A fitted model's guesses for real and hypothetical materials (not first-principles results)

ML-r2SCAN+rVV10 predicts that Ca$_{2}$AlTaO$_{6}$ (P2$_{1}$/c) has a cohesive energy E$_{c}$ of 6.82 eV/atom.
ML-r2SCAN meta-GGA predicts that ReNiAgSn$_{2}$ (I$\bar{4}$3m) has a cohesive energy E$_{c}$ of 4.13 eV/atom.
ML-r2SCAN+rVV10 predicts that Si16H22Ce2O14As4 (P-1) has a cohesive energy E$_{c}$ of 4.48 eV/atom.
ML-r2SCAN+rVV10 gives CdBiAs (I2$_{1}$2$_{1}$2$_{1}$) a cohesive energy E$_{c}$ of 2.27 eV/atom.
ML-r2SCAN meta-GGA predicts that FrRb$_{6}$SnF$_{11}$ (P4/mmm) has a cohesive energy E$_{c}$ of 3.86 eV/atom.
ML-r2SCAN meta-GGA gives Ba$_{2}$NiAuN (P4/mmm) a cohesive energy E$_{c}$ of 4.03 eV/atom.
ML-r2SCAN meta-GGA gives KSH (I4/m) a cohesive energy E$_{c}$ of 2.98 eV/atom.
ML-r2SCAN+rVV10 predicts that Zn$_{12}$Ga$_{4}$Sb$_{9}$N$_{3}$ (R$\bar{3}$m) has a cohesive energy E$_{c}$ of 2.60 eV/atom.
ML-r2SCAN+rVV10 gives La$_{4}$RhSiSe$_{2}$ (P2/m) a cohesive energy E$_{c}$ of 5.68 eV/atom.
ML-r2SCAN meta-GGA predicts that KCr2Ge2 (P-3m1) has a cohesive energy E$_{c}$ of 3.16 eV/atom.
ML-r2SCAN meta-GGA predicts that Ba$_{3}$Sr$_{3}$Ti$_{2}$ (R$\bar{3}$m) has a cohesive energy E$_{c}$ of 2.42 eV/atom.
ML-r2SCAN meta-GGA predicts that Pd2Rh3Cd2 (I4/mmm) has a cohesive energy E$_{c}$ of 3.92 eV/atom.
ML-r2SCAN meta-GGA gives Sr$_{2}$Cu$_{2}$Ge (C2/c) a cohesive energy E$_{c}$ of 3.35 eV/atom.
ML-r2SCAN meta-GGA predicts that Sr$_{2}$Ag$_{2}$TeSF$_{2}$ (P4mm) has a cohesive energy E$_{c}$ of 4.26 eV/atom.
ML-r2SCAN meta-GGA gives CuLuOS (Pm) a cohesive energy E$_{c}$ of 5.72 eV/atom.
ML-r2SCAN+rVV10 gives Cs$_{2}$RbLiCd$_{2}$Se$_{4}$ (Pnma) a cohesive energy E$_{c}$ of 2.94 eV/atom.
ML-r2SCAN meta-GGA gives Mg$_{4}$PdPtGe$_{2}$ (P$\bar{6}$m2) a cohesive energy E$_{c}$ of 3.60 eV/atom.
ML-r2SCAN meta-GGA predicts that Pd2Ga (Pnma) has a cohesive energy E$_{c}$ of 4.36 eV/atom.
ML-r2SCAN+rVV10 predicts that C$_{6}$H$_{8}$Cl$_{2}$N$_{4}$ (C2/c) has a cohesive energy E$_{c}$ of 4.55 eV/atom.
ML-r2SCAN+rVV10 predicts that K$_{2}$Sr$_{2}$PaSe$_{4}$ (C2/m) has a cohesive energy E$_{c}$ of 4.33 eV/atom.
ML-r2SCAN meta-GGA predicts that ZrSi$_{64}$ (P$\bar{4}$3m) has a cohesive energy E$_{c}$ of 4.67 eV/atom.
ML-r2SCAN meta-GGA gives La$_{14}$Y$_{21}$Co$_{3}$Ge$_{36}$ (P$\bar{4}$m2) a cohesive energy E$_{c}$ of 4.89 eV/atom.
ML-r2SCAN meta-GGA predicts that Zr$_{2}$Mn$_{3}$GeSbP$_{2}$ (C2/m) has a cohesive energy E$_{c}$ of 4.55 eV/atom.
ML-r2SCAN meta-GGA predicts that Ba6ZnCu2Pd2Rh (Pm) has a cohesive energy E$_{c}$ of 3.21 eV/atom.
ML-r2SCAN+rVV10 predicts that Y$_{4}$CuSb$_{2}$Te (P2/m) has a cohesive energy E$_{c}$ of 4.87 eV/atom.
ML-r2SCAN meta-GGA predicts that Mn$_{3}$TaN$_{4}$ (Cmmm) has a cohesive energy E$_{c}$ of 5.40 eV/atom.
ML-r2SCAN+rVV10 gives Ba$_{8}$TcSn$_{7}$Sb$_{16}$ (P$\bar{4}$) a cohesive energy E$_{c}$ of 3.50 eV/atom.
ML-r2SCAN meta-GGA predicts that LiPa$_{2}$NbO$_{8}$ (P2) has a cohesive energy E$_{c}$ of 6.99 eV/atom.
ML-r2SCAN+rVV10 gives B6H14Ge3N2O6 (P-1) a cohesive energy E$_{c}$ of 4.43 eV/atom.
ML-r2SCAN meta-GGA gives Bi$_{2}$TeO$_{6}$ (Cccm) a cohesive energy E$_{c}$ of 3.89 eV/atom.
ML-r2SCAN+rVV10 gives Rb3Au2TlSb2 (Pm) a cohesive energy E$_{c}$ of 2.69 eV/atom.
ML-r2SCAN meta-GGA gives Na$_{4}$Ni$_{15}$P$_{12}$Rh$_{5}$ (R3) a cohesive energy E$_{c}$ of 4.50 eV/atom.